Surrogate-model predictions

Formula; Method; Remark; Work of separation W_sep [J/m^2]
ZrIr₃(111) (Pm3̄m)/AlPO₄(0001) (P3₁21); ML-r2SCAN+rVV10; this method failed a lab check: work of separation; 1.84
ZrW₂(100) (Fd3̄m)/NbIr₃(100) (Pm3̄m); ML-r2SCAN+rVV10; -; 6.29
PbSb₂O₆(101̄2) (P3̄1m)/Ta₃N₅(110) (Cmcm); ML-r2SCAN+rVV10; -; 1.47
R-3m Y2C(0001) on Ibam SiS2(100); ML-r2SCAN+rVV10; this method failed a lab check: work of separation; 1.72
Ag(111) (Fm3̄m)/BaAu₂O₄(110) (I4₁/a); ML-r2SCAN+rVV10; this method failed a lab check: work of separation; 1.47
LaYO₃(100) (Pnma)/Rb₂HgO₂(001) (I4/mmm); ML-r2SCAN+rVV10; -; 0.33
Zr₃AlN(001) (Cmcm)/Pt(110) (Fm3̄m); ML-r2SCAN+rVV10; -; 5.5
P-421c Pd4Se(100) on Fddd BaAu2P4(001); ML-r2SCAN+rVV10; this method failed a lab check: work of separation; 2.77
F-43m SiC(100) on P-4m2 CdZnTe2(100) [zincblende (110)]; ML-r2SCAN+rVV10; -; 2.26
Ta₂Si(112) (I4/mcm)/TiSi₂(010) (Fddd); ML-r2SCAN+rVV10; -; 4.63
Fm-3m Cu(100) on Cmcm La3TaO7(001); ML-r2SCAN+rVV10; this method failed a lab check: work of separation; 1.07
Cu(111) on W-ended W2B(001) (CuAl2 structure); ML-r2SCAN+rVV10; this method has passed no lab check, and failed one on pairs that react; 4.38